# Surrogate-model predictions for materials that may not exist (not simulated directly)

Nd5 O12 Sc3 (No. 148) was studied in ML-DFT-r2SCAN (remark: 4f levels left out), where its estimated VBM–CBM gap equals 4.48 eV.

melt-quenched amorphous Zr₅₅Ca₂₈Pt₁₇ (at.%) was studied in ML-DFT-r2SCAN (remark: a learned potential made the glass), where its density equals 6.00 g/cc.

Within ML-r2SCAN+rVV10 with HSE06 band edges, WSi₂N₄ monolayer supported on Sn(101) (remark: this method failed a lab check) is found to have an n-type SBH of 1.09 eV.

Within ML-DFT-r2SCAN, an isolated Ru impurity in As (No. 141) is found to have an impurity solution energy relative to its pure element of 0.09 eV.